Surrogate-model predictions

Within ML-predicted r2SCAN+rVV10, Pm-3m SrTiO3(110) grown on R-3 MnTiO3(01-12) is found to have an ideal work of separation of 1.41 J/m2.